Estimated by a model fitted to DFT

Crystal, Theory, Remark, W_sep [J/m2]
Mo (110)/LaGaO3 (010) (orthorhombic perovskite structure) stack, surrogate r2SCAN+rVV10, this method failed a lab check: a work of adhesion's change between two substrates, 2.9
trigonal Ni2In3 (01-11)/rhombohedral double perovskite Ba2BiSbO6 (01-12) interface, surrogate r2SCAN+rVV10, this method failed a lab check: work of separation, 0.7
Sb (0001)/Al-ended Ta2AlC (0001) (211 MAX structure) stack, surrogate r2SCAN+rVV10, "this method has passed no lab check, and failed one on pairs that react", 1.1
MgCu2-type ScNi2 (100)/hexagonal AuSn (10-11) interface, surrogate r2SCAN+rVV10, -, 2.9
P63/mcm Hf5Ge3(10-10) on Fm-3m LiBr(110), surrogate r2SCAN+rVV10, this method failed a lab check: work of separation, 0.9
La (111)/C (110) (diamond structure) stack, surrogate r2SCAN+rVV10, this method failed its lab check, 3.9
Fe (110)/PbO (001) (litharge structure) stack, surrogate r2SCAN+rVV10, this method failed a lab check: a work of adhesion's change between two substrates, 1.1
trigonal Co2AlSi2 (01-11)/body-centered cubic Nb (110) interface, surrogate r2SCAN+rVV10, -, 4.2